Estimated by a model fitted to DFT

| formula | symmetry | system | functional | remark | result |
|---|---|---|---|---|---|
| monoclinic HfO2 | - | defect pair of a beryllium atom occupying a hafnium lattice site and a lanthanum atom occupying a hafnium lattice site (BeHf–LaHf) | surrogate HSE06 | shallow levels aren't counted | transition level above valence band (+1/0) 0.49 eV |
| SiO2 | P3221, no. 154 | gallium diffusing interstitially, α-quartz, q=+1 | ML-estimated r2SCAN | - | migration barrier 0.35 eV |
| 4H-SiC | - | defect pair of a zinc atom occupying a carbon lattice site and hydrogen at an interstitial site (Zn(C)–H(i)) | ML-predicted HSE06 | shallow levels aren't counted | transition level above valence band (+1/0) 0.68 eV |
| HfZrO4 | Pc | Ge on Hf's site next to Sr on Zr's site, an ordered alloy | surrogate HSE06 | shallow levels aren't counted | transition level above valence band (+1/0) 0.64 eV |
| wurtzite GaN | P63mc | Li on Ga's site next to interstitial Na | ML-predicted HSE06 | - | binding energy (positive if they attract) (Li_Ga(-1) + Na_i(+1) → Li_Ga–Na_i(0)) 1.12 eV |